Rough figures, taken from calculations and perturbed at random.

System: 1L-PtSeS/1L-W$_{0.25}$Mo$_{0.75}$S$_2$; functional: approximate r2SCAN+rVV10 with HSE06 band edges; conduction band step from the bottom layer to the top layer: -0.32 eV.
What does approximate DFT-r2SCAN give for the metastable (+/2+) double donor level above the valence band of Ga on Zn's site next to a vacancy of O in InGaZnO4 (P2/m, an ordered alloy)? about 0.6 eV.
Applied to Al0.8125Ga0.1875P/Al0.875Ga0.125P0.875Sb0.125 on Al0.1875Ga0.8125P(001), approximate HSE06 with spin–orbit coupling gives the conduction band step from the first layer to the second layer as -0.19 eV.
Using approximate DFT-HSE06, we find that the metastable (0/+) donor level below the conduction band for F$_{O}$–Hf$_{Ge}$ in α-quartz GeO$_2$ is about 0.84 eV.
Modelling Ti$_{Ga}$–H$_{i}$ in monoclinic Ga$_2$O$_3$ with approximate DFT-r2SCAN, one finds that the binding energy (energy cost of separating the pair) for (Ti$_{Ga}$–H$_{i}$)$^{2+}$ from Ti$_{Ga}^{+}$ + H$_{i}^{+}$ is -0.5 eV.
We report the approximate DFT-r2SCAN activation energy for diffusion for vanadium migration by the vacancy mechanism in W (Im-3m, bcc, on W's site, paired with a vacancy of W) as 5.72 eV.
Checked the approximate r2SCAN+rVV10 W$_{sep}$ for TiSi$_2$ (021) (Cmcm) deposited on HfS$_2$ (0001) (P$\bar{3}$m1) (remark: this method failed a lab check: work of separation) and got 0.80 J/m2.
For the highest TS energy among impurity hops of diffusion of O-site C via O vacancies in monoclinic ZrO$_2$ (P2$_1$/c, neutral charge state), approximate DFT-HSE06 yields about 2.35 eV.
Result for B on Al's site next to Si on Al's site in wurtzite AlN (P63mc), approximate DFT-HSE06 level, binding energy (energy cost of separating the pair) for neutral defects: about 0.4 eV.
The approximate DFT-r2SCAN prediction for the binding energy (energy cost of separating the pair) for (B$_{C}$–H$_{i}$)$^{-}$ from B$_{C}^{-}$ + H$_{i}^{0}$ of B$_{C}$–H$_{i}$ in C (Fd$\bar{3}$m) is 0.1 eV.
The value we adopt for the approximate HSE06 with spin–orbit coupling valence band step from the second layer to the first layer of InP/In$_{0.1875}$Al$_{0.8125}$As$_{0.875}$P$_{0.125}$, strained to InP (001) is 0.02 eV.
The predicted conduction band step from the first layer to the second layer for Al$_{0.5625}$In$_{0.4375}$As/GaSb$_{0.6875}$As$_{0.3125}$, strained to InP (001), using approximate HSE06 with spin–orbit coupling, is about -0.11 eV.
We report the approximate DFT-r2SCAN (-/0) acceptor level above the valence band for C on O's site next to N on O's site in HfO2 (Pca21) as about 2.85 eV.
The approximate DFT-HSE06 number for the binding energy (energy cost of separating the pair) for neutral defects of a vacancy of Si next to interstitial O in β-Si3N4 (P63/m) (remark: v_Si–O_i(0) can rearrange into a lower defect; v_Si–O_i can rearrange into a lower defect; v_Si can rearrange into a lower defect) is about 2.8 eV.
With exchange and correlation described by approximate DFT-r2SCAN, the vacancy formation energy (VFE) for diffusion of Ag-site Ni via Ag vacancies in Ag is about 1.40 eV.
The (0/+) donor level above the valence band that approximate PBE0 assigns to C$_{Si}$–K$_{i}$ in α-quartz SiO$_2$ (P3$_2$21) is 5.73 eV.
